Estimates for ideal, clean interfaces

{"formula": "P-62m palladium silicide (11-21) on a P2_12_12_1 barium metasilicate (001) substrate", "xc": "surrogate r²SCAN+rVV10", "remark": "this method failed a lab check: work of separation", "W_sep [J m⁻²]": 1.15}
{"formula": "Fm-3m magnesium germanide (110) on an Immm CsS(011) substrate", "xc": "surrogate r²SCAN+rVV10", "W_sep [J m⁻²]": 0.37}
{"formula": "Immm Li2PdO2(001) on a P2_1/m titanium trisulfide (101) substrate", "xc": "surrogate r²SCAN+rVV10", "W_sep [J m⁻²]": 0.41}
{"formula": "P-6m2 molybdenum phosphide (10-11) on a P6_3/mmc Pm(0001) substrate", "xc": "surrogate r²SCAN+rVV10", "W_sep [J m⁻²]": 3.21}
{"formula": "R-3c alumina(01-12) on a Pnnm iron diarsenide (010) substrate", "xc": "surrogate r²SCAN+rVV10", "W_sep [J m⁻²]": 0.5}
{"formula": "F-43m cadmium telluride (110) on a R-3m cuprous chromite (1-102) substrate", "xc": "surrogate r²SCAN+rVV10", "W_sep [J m⁻²]": 0.49}
{"formula": "Pm-3n Nb3Pt(111) on a P6_3/mmc strontium(10-10) substrate", "xc": "surrogate r²SCAN+rVV10", "W_sep [J m⁻²]": 2.31}
{"formula": "magnesium(0001) on a Ca-terminated orthorhombic perovskite-type calcium titanate (010) substrate", "xc": "surrogate r²SCAN+rVV10", "remark": "this method failed a lab check: a work of adhesion's change between two substrates", "W_sep [J m⁻²]": 0.74}
{"formula": "Pm-3m HfIr3(100) on a C2/m Ni3Sn4(001) substrate", "xc": "surrogate r²SCAN+rVV10", "W_sep [J m⁻²]": 4.68}
{"formula": "R-3m RbSmO2(0001) on F-43m BN(110)", "xc": "surrogate r²SCAN+rVV10", "W_sep [J m⁻²]": 0.43}
{"formula": "P4/nmm BiOF(001) on 4H SiC(11-20)", "xc": "surrogate r²SCAN+rVV10", "W_sep [J m⁻²]": 1.99}
{"formula": "palladium(111) on a CuAl2-type ditantalum silicide (101) substrate", "xc": "surrogate r²SCAN+rVV10", "remark": "this method has passed no lab check, and failed one on pairs that react", "W_sep [J m⁻²]": 4.7}
{"formula": "antimony(0001) on an Al-terminated γ-LiAlO2-type lithium aluminate (101) substrate", "xc": "surrogate r²SCAN+rVV10", "remark": "this method failed a lab check: a work of adhesion's change between two substrates", "W_sep [J m⁻²]": 0.37}
{"formula": "P4_2/mnm magnesium fluoride (100) on a P-3m1 Li2CeN2(0001) substrate", "xc": "surrogate r²SCAN+rVV10", "W_sep [J m⁻²]": 0.49}
{"formula": "R-3m LiPb(11-20) on a Fm-3m rhodium(111) substrate", "xc": "surrogate r²SCAN+rVV10", "W_sep [J m⁻²]": 2.59}
{"formula": "I4/mmm NbGa3(001) on a R-3c indium fluoride (0001) substrate", "xc": "surrogate r²SCAN+rVV10", "remark": "this method failed a lab check: work of separation", "W_sep [J m⁻²]": 1}